Crystal & Symmetry & Case & Theory & Remark & Result \\
\hline
orthorhombic AsO(PO4) & Pnma, No. 62 & - & ML-r²SCAN & - & predicted bandgap volume deformation potential αV -9.0 eV \\
orthorhombic Ti6WCo5 & Immm, No. 71 & - & ML-r²SCAN & - & density 7.7 g/cc \\
monoclinic ordered Hf0.5Ti0.5O2 & P2/c, No. 13 & interstitial Li atom & ML-HSE & further charges may be stable & transition level ε(+/0) measured down from the CBM 0.7 eV \\
orthorhombic Ni2AsO4I & Amm2, No. 38 & - & ML-r2SCAN+rVV10 & - & density 5.5 g/cc \\